Wherever a method is named below, the value is a machine-learned estimate of what it would give, not a calculation or measurement. Some random noise has been added.

The table lists the ML-HSE06 association energy (energy released on pairing, with all species neutral) for one O atom in an interstitial position as a nearest neighbour of Au substituting for Zn in zinc-blende ZnTe as 0.75 eV.
The ML-HSE06 complex binding energy (sum of the two neutral formation energies minus that of the neutral pair) for a complex of substitutional Ba on the Zr site and one Sc atom in an interstitial position at nearest-neighbour separation in ZrSiO4 (I41/amd) is 7.2 eV.
This section concerns a pair of adjacent defects in rutile GeO2 comprising one Co atom in place of a host Ge atom and B occupying one Ge site (remark: all defects neutral), whose defect-pair binding energy in ML-HSE06 is 0.8 eV.
The ML-HSE06 functional places the binding energy for a pair of adjacent defects in SiC (P63mc) comprising the Y-on-Si substitution and the Ba-on-Si substitution (remark: all defects neutral) at -0.3 eV.
When an interstitial Zr atom immediately neighbouring an interstitial B atom in zinc-blende InP is treated with ML-HSE06, the pairing energy (isolated neutral defects minus neutral pair, positive if bound) is 1.9 eV.
As for a complex of the Sb_S substitutional defect and the N_S substitutional defect at nearest-neighbour separation in monolayer WS2, the binding energy (separated minus paired, all defects neutral) with ML-HSE06 comes out at 1.2 eV.
What does ML-HSE06 give for the pair stabilization energy (energy saved by combining two neutral defects into a neutral complex) of the nearest-neighbour pair of a single Br atom replacing C and an extra Fe atom between lattice sites in 4H-SiC? 1.0 eV.
Note that the ML-HSE06 complex binding energy (sum of the two neutral formation energies minus that of the neutral pair) for the first-neighbour pair formed by the La_Ga substitutional defect and the Si_Ga substitutional defect in Ga2O3 is 0.5 eV.
The neutral-state binding energy that ML-HSE06 assigns to the nearest-neighbour pair of one Cl atom in place of a host O atom and one Sb atom in place of a host O atom in anatase TiO2 is 2.1 eV.
Question: For Fe at an interstitial site immediately neighbouring an extra N atom between lattice sites in bulk 2H-MoS2, what is the pair stabilization energy (energy saved by combining two neutral defects into a neutral complex) in ML-HSE06? Answer: 2.19 eV.
The ML-HSE06 neutral-pair binding energy (positive when the pair is more stable than its separate neutral parts) for an interstitial Ti atom and the Cl-on-O substitution in adjacent positions in the In2O3 (Ia-3) lattice is about -1.0 eV.
The table lists the ML-HSE06 complex binding energy (sum of the two neutral formation energies minus that of the neutral pair) for SrTiO3 (I4/mcm) with the Sc_i defect sitting right next to Ba occupying one Sr site as about 0.5 eV.
Property: defect binding energy (pair and separate parts all uncharged, positive means bound); system: the Zr_i defect taken up by the Zn monovacancy in ZnS (F-43m); ML-HSE06 value: 6.9 eV.
Applied to the nearest-neighbour configuration of Fe at a site normally held by N and Pd at an interstitial site in Si2N2O, ML-HSE06 gives the defect-pair binding energy (all species neutral, positive for attraction) as 4.3 eV.
